Estimated by a model fitted to DFT

4H-SiC, nearest-neighbour configuration of a single N atom replacing Si and one Ga atom in place of a host C atom by ML-predicted HSE06 (remark: shallow levels aren't counted) → -1/-2 level relative to the VBM 3.09 eV
monoclinic ZrO2 (P21/c), B_Zr substitution next to a vacant oxygen site by ML-predicted HSE06 → binding energy (positive if they attract) (B_Zr(-1) + v_O(+2) → B_Zr–v_O(+1)) 1.65 eV
monoclinic HfO2 (P21/c), substitutional Re on the Hf sublattice next to a H_i interstitial by ML-estimated HSE06 (remark: shallow levels aren't counted) → thermodynamic +3/+2 level above the valence band 2.35 eV
β-Ga2O3, one Si atom in place of a host O atom paired with Ge at a site normally held by Ga at nearest-neighbour distance by ML-HSE06 (remark: shallow levels aren't counted) → energy of the +3/+1 transition above the valence band top 2 eV